Estimated by a model fitted to DFT

Q: What does ML-r2SCAN+rVV10 give for LaTe (100) [Fm-3m]/Na3Sb (0001) [P6_3/mmc] (remark: this method failed a lab check: work of separation)?
A: The ideal work of separation is 0.45 J m⁻².

Q: What does ML-r2SCAN+rVV10 give for Fe3Al2Si4 (010) [Cmcm]/YbHg (110) [Pm-3m]?
A: The ideal work of separation is 2.58 J m⁻².

Q: What does ML-r2SCAN+rVV10 give for ZnF2 (110) [P4_2/mnm]/Sr3V2O8 (01-12) [R-3m]?
A: The ideal work of separation is 0.79 J m⁻².

Q: What does ML-r2SCAN+rVV10 give for HoTl (100) [Pm-3m]/Ar (111) [Fm-3m] (remark: this method failed a lab check: work of separation)?
A: The ideal work of separation is 0.19 J m⁻².

Q: What does ML-r2SCAN+rVV10 give for CaMg2N2 (10-11) [P-3m1]/MgGeAs2 (110) [I-42d]?
A: The ideal work of separation is 0.72 J m⁻².

Q: What does ML-r2SCAN+rVV10 give for LaCd (100) [Pm-3m]/SiO2 (100) [P4_12_12] (remark: this method failed a lab check: work of separation)?
A: The ideal work of separation is 3.12 J m⁻².

Q: What does ML-r2SCAN+rVV10 give for YSi (010) [Cmcm]/Zr2Si (101) [I4/mcm]?
A: The ideal work of separation is 1.93 J m⁻².

Task: estimate the ML-r2SCAN+rVV10 result for W (100) [Pm-3n]/TbHg (110) [Pm-3m].
Answer: ideal work of separation 3.43 J m⁻²

Task: estimate the ML-r2SCAN+rVV10 result for TiAl (110) [P4/mmm]/AlP (100) [F-43m] (remark: this method failed a lab check: work of separation).
Answer: ideal work of separation 2.4 J m⁻²

Task: estimate the ML-r2SCAN+rVV10 result for Bi2Te3 (0001) [R-3m]/BiI3 (0001) [R-3].
Answer: ideal work of separation 0.24 J m⁻²

Task: estimate the ML-r2SCAN+rVV10 result for LaPd3 (111) [Pm-3m]/Pt2Ge3 (100) [Pnma].
Answer: ideal work of separation 2.63 J m⁻²

Task: estimate the ML-r2SCAN+rVV10 result for NbGe2 (0001) [P6_222]/TbZn (111) [Pm-3m].
Answer: ideal work of separation 3.05 J m⁻²

Task: estimate the ML-r2SCAN+rVV10 result for Pd (111) [Fm-3m]/ZrB2 (0001) [P6/mmm].
Answer: ideal work of separation 5.51 J m⁻²

Q: What does ML-r2SCAN+rVV10 give for MoSi2 (110) with an AgMg (110) overlayer (remark: this method has passed no lab check, and failed one on pairs that react)?
A: The ideal work of separation is 2.2 J m⁻².

Q: What does ML-r2SCAN+rVV10 give for PtCoO2 (01-12) [R-3m]/YH2 (111) [Fm-3m]?
A: The ideal work of separation is 2.91 J m⁻².

Task: estimate the ML-r2SCAN+rVV10 result for SrMg2Sb2 (0001) [P-3m1]/SrHfO3 (010) [Pnma].
Answer: ideal work of separation 1.25 J m⁻²

Task: estimate the ML-r2SCAN+rVV10 result for Ca (100) [Fm-3m]/SrCaGe (001) [Pnma] (remark: this method failed a lab check: work of separation).
Answer: ideal work of separation 0.88 J m⁻²

Q: What does ML-r2SCAN+rVV10 give for Ti-ended CaTiO3 (010) with a Cu (111) overlayer (remark: this method failed a lab check: a work of adhesion's change between two substrates)?
A: The ideal work of separation is 1.13 J m⁻².

Task: estimate the ML-r2SCAN+rVV10 result for Ti4O5 (100) [I4/m]/Pd3Te2 (110) [Cmcm].
Answer: ideal work of separation 2.51 J m⁻²

Task: estimate the ML-r2SCAN+rVV10 result for Ta5Si3 (211) [I4/mcm]/RbBr (100) [Fm-3m] (remark: this method failed a lab check: work of separation).
Answer: ideal work of separation 0.48 J m⁻²

Q: What does ML-r2SCAN+rVV10 give for YRh2 (100) [Fd-3m]/ZrRh3 (110) [Pm-3m]?
A: The ideal work of separation is 3.86 J m⁻².

Task: estimate the ML-r2SCAN+rVV10 result for ScPt (110) [Pm-3m]/Nb5Si3 (110) [I4/mcm].
Answer: ideal work of separation 3.12 J m⁻²

Q: What does ML-r2SCAN+rVV10 give for Ba2PdF6 (100) [Cmce]/Ba2CaWO6 (001) [I4/m]?
A: The ideal work of separation is 1.35 J m⁻².

Q: What does ML-r2SCAN+rVV10 give for baddeleyite-type ZrO2 (−111) with a Be (0001) overlayer (remark: this method failed a lab check: a work of adhesion's change between two substrates)?
A: The ideal work of separation is 1.21 J m⁻².